Estimated by a model fitted to DFT

Compound; Symmetry; Case; Theory; Result
silicon; -; Si interstitial beside an extra, interstitial Ni atom; estimated HSE06; binding energy associated with Ni_i(0) + Si_i(-1) → Ni_i–Si_i(-1) 0.84 eV
HfO2; Pca21; Ta on Hf's site next to Te on O's site; estimated HSE06; binding energy when E_F lies at mid-gap 0.58 eV
rutile SnO2; -; In substituting for Sn next to one Cr atom in an interstitial position; ML-predicted HSE06; charge-neutral pair binding energy 2.96 eV
zinc-blende BAs; -; one Te atom in place of a host As atom next to substitutional Fe on the B site; surrogate HSE06; binding energy in the neutral charge state 2.64 eV
zinc-blende GaAs; -; Ta_Ga-Mn_i complex; ML-predicted HSE06; binding energy of the complex formed via Ta_Ga(+1) + Mn_i(0) → Ta_Ga–Mn_i(+1) 0.58 eV
4H-SiC; -; Cr_Si substitution next to substitutional Ge on the C sublattice; ML-HSE06; binding energy when E_F lies at the valence band's top 0.87 eV
zinc-blende InP; -; Cd_In-Ga_In complex; ML-HSE06; binding energy for E_F pinned at the valence band's top 0.01 eV
InGaZnO4; P2/m; Ti on Ga's site next to Zr on Zn's site, an ordered alloy; estimated HSE06; energy released by the reaction Ti_Ga(+1) + Zr_Zn(+2) → Ti_Ga–Zr_Zn(+3) -0.45 eV
anatase (TiO2); -; H interstitial and Sr on the Ti sublattice on neighbouring sites; ML-predicted HSE06; fixed-charge binding energy (q = +2) 0.1 eV
α-quartz SiO2; -; nearest-neighbor pair of a F_i interstitial and potassium replacing a silicon atom; ML-HSE06; pair binding energy (K_Si(+1) + F_i(+1) → K_Si–F_i(+2)) 1.64 eV
cubic ZnS; -; As replacing a Zn atom paired with C at a Zn site; surrogate HSE06; energy released by the reaction As_Zn(-1) + C_Zn(0) → As_Zn–C_Zn(-1) 0.91 eV
beta-Ga2O3; C2/m; extra Cu atom between lattice sites and an extra Na atom between lattice sites side by side; ML-HSE06; binding energy of the +3 complex -0.57 eV
HfZrO4; Pc; In on Zr's site next to Si on O's site, an ordered alloy; ML-estimated HSE06; fixed-charge binding energy for In_Zr(-1) + Si_O(+2) → In_Zr–Si_O(+1) 1.04 eV
wurtzite GaN; -; 1NN complex of the Ni interstitial with substitutional Sn on the Ga site; ML-estimated HSE06; binding energy at E_F = the conduction band's bottom 0.05 eV
corundum (Al2O3); -; complex of B substituting for Al and a vacant O site; estimated HSE06; charge-conserving binding energy for B_Al(0) + v_O(+2) → B_Al–v_O(+2) 1.42 eV
hafnon, HfSiO4; -; Be on Hf's site next to Si on Hf's site; surrogate HSE06; binding energy of the pair in charge state -2 0.5 eV
β-Si3N4; P63/m; Ta on the Si sublattice next to the Sn-on-Si substitution; ML-estimated HSE06; binding energy evaluated at the conduction band's bottom -0.47 eV
litharge-type SnO; -; vacancy on the Sn sublattice and a single Si atom replacing Sn side by side; surrogate HSE06; complex binding energy, Si_Sn(0) + v_Sn(-2) + 2 h⁺ → Si_Sn–v_Sn(0) 0.5 eV
germanium; -; Cl-on-Ge substitution as a nearest neighbour of substitutional In on the Ge site; estimated HSE06; binding energy of the pair in charge state +2 1.64 eV
SiGe, ordered as zinc blende (the real alloy is random); -; interstitial F atom and Na substituting for Ge on neighbouring sites; ML-estimated HSE06; binding energy (positive if they attract) (Na_Ge(0) + F_i(+1) → Na_Ge–F_i(+1)) 1.46 eV
zinc-blende ZnTe; -; B_Zn-Sn_Zn pair; ML-estimated HSE06; binding energy for E_F pinned at the conduction band's bottom 0.28 eV
rutile GeO2; -; substitutional Ni on the Ge site adjacent to Si at a site normally held by Ge; estimated HSE06; binding energy (positive if they attract) (Ni_Ge(-2) + Si_Ge(0) → Ni_Ge–Si_Ge(-2)) 0.09 eV
zinc-blende GaP; F-43m; La_Ga-O_P pair; estimated HSE06; equilibrium binding energy at mid-gap 1.1 eV
bromellite (BeO); -; complex of one Li atom in place of a host Be atom and the Ca-on-Be substitution at nearest-neighbour separation; ML-predicted HSE06; binding energy (positive if they attract) (Fermi level at the valence band's top) 0.49 eV